Machine-learning estimates, not calculations

Formula, Space group, Case, Theory, Result
ZnTe, F-43m, "P(i) with charge +1, zinc-blende", surrogate r2SCAN, migration barrier 0.53 eV
GeO2, P42/mnm, "migration of interstitial palladium, rutile, charge +1", ML-predicted r2SCAN, migration barrier 0.44 eV
cubic BN, -, "Cu(B) diffusing via V(B), q = -5", ML-predicted r2SCAN, migration energy 2.95 eV
SiO2, -, "F atom at an interstitial site, q = +1, α-quartz", ML-estimated r2SCAN, migration barrier 1.22 eV
germanium, -, Si on interstitial sites [+2], estimated r2SCAN, diffusion barrier 1.05 eV
SiC, -, "-2 state of Ca_Si + V_Si complex, 3C", ML-HSE06, migration enthalpy 4.49 eV
ZnSe, -, "mobile interstitial Zr with charge +1, zinc-blende", surrogate r2SCAN, migration enthalpy 1.46 eV
La2O3, -, "C_O bound to a nearest-neighbour O vacancy, q = -2, hexagonal", ML-estimated HSE06, rate-limiting migration barrier 2.28 eV
ZnO, -, "Pt(i) with charge +2, wurtzite", ML-estimated r2SCAN, activation energy for migration 1.14 eV
YF3, Pnma, "Au interstitial in charge state +3, orthorhombic", surrogate r2SCAN, energy barrier for diffusion (excluding formation) 2.04 eV
polar orthorhombic HfO2, -, As interstitial in charge state +3, surrogate r2SCAN, rate-limiting migration barrier 2.06 eV
orthorhombic Si2N2O, -, "Cr(i), q = 0", ML-predicted r2SCAN, migration barrier 0.42 eV
Al2O3, R-3c, "N_i, q = -1, corundum", ML-predicted r2SCAN, migration energy 1.86 eV
rhombohedral YOF, -, "Au atom at an interstitial site, q = +2", ML-estimated HSE06, energy barrier for diffusion (excluding formation) 1.69 eV
zinc-blende BAs, -, N interstitial in charge state +3, ML-estimated r2SCAN, rate-limiting migration barrier 1.73 eV
Si, Fd-3m, "interstitial Ti atoms with charge +2, diamond-cubic", estimated HSE06, energy barrier for diffusion (excluding formation) 1.59 eV